Machine-learning estimates, not calculations

At the surrogate r2SCAN level, the H interstitial [-1] in GaN (wurtzite) shows a migration energy of 1.68 eV.
According to ML-HSE06, one N atom in place of a host O atom next to one Fe atom in an interstitial position in A-type La2O3 has an energy released by the reaction N_O(-1) + Fe_i(+2) → N_O–Fe_i(+1) of 1.2 eV.
At the ML-predicted HSE06 level, Nb replacing a Si atom paired with Y at a Zr site in zircon, ZrSiO4 shows a binding energy of the +1 complex of 0.17 eV.
According to surrogate HSE06, interstitial F next to interstitial K in low quartz (SiO2) has a binding energy (positive if they attract) (F_i(0) + K_i(+1) → F_i–K_i(+1)) of 0.4 eV.
At the surrogate DFT-HSE06 level, a pair made of a vanadium interstitial and a F interstitial in α-aluminum oxide shows a binding energy (positive if they attract) (Fermi level at mid-gap) of 1.38 eV.
At the ML-r2SCAN level, the Nb_Rh–V_Rh complex in Rh (fcc) shows a migration barrier of 1.79 eV.
According to ML-HSE06, one O atom in place of a host F atom directly beside substitutional B on the Ca site in CaF2 (Fm-3m) has a pair binding energy (B_Ca(+1) + O_F(+1) → B_Ca–O_F(+2)) of 0.67 eV.
According to ML-HSE06, the Nb_Hf-Mn_i pair in monoclinic HfO2 (P21/c) has a fixed-charge binding energy for Nb_Hf(-1) + Mn_i(-1) → Nb_Hf–Mn_i(-2) of 0.23 eV.
According to estimated HSE06, the nearest-neighbour configuration of one Fe atom in an interstitial position and Sr occupying one Hf site in HfZrO4 (Pc) (an ordered alloy) (remark: shallow levels aren't counted) has a thermodynamic -3/-4 level above the valence band of 5.47 eV.
According to ML-estimated HSE06, the 1NN complex of Te at a site normally held by S with the Ca_Mo substitutional defect in 2H-MoS2 (P63/mmc) has a binding energy when E_F lies at mid-gap of 0.13 eV.
According to ML-predicted HSE06, an extra, interstitial Cu atom beside O replacing an As atom in zinc-blende GaAs (F-43m) has a binding energy for all-neutral constituents of 1.51 eV.
At the surrogate HSE06 level, the 1NN complex of an interstitial Li atom with Sn substituting for Zn in wurtzite ZnO (P63mc) (remark: shallow levels aren't counted) shows a E(+3/+1) − E_VBM of 1.92 eV.
According to ML-HSE06, a complex of a single Na interstitial and As on the Si sublattice at nearest-neighbour separation in 3C-SiC has a neutral complex dissociation energy of -0.21 eV.
At the ML-estimated HSE06 level, the Sc_La-V_O complex in rhombohedral LaAlO3 (R-3c) shows a binding energy for Sc_La(0) + v_O(0) → Sc_La–v_O(0) of 0.07 eV.
At the estimated HSE06 level, one F atom in place of a host S atom and Si on the S sublattice side by side in bulk 2H-WS2 (remark: shallow levels aren't counted) shows a +1/0 charge-state transition energy above the VBM of 0.22 eV.
At the surrogate r2SCAN level, the +2 state of vacancy-mediated Ca_B (V_B partner) in zinc-blende BAs shows a kinetic barrier to long-range diffusion of 3.63 eV.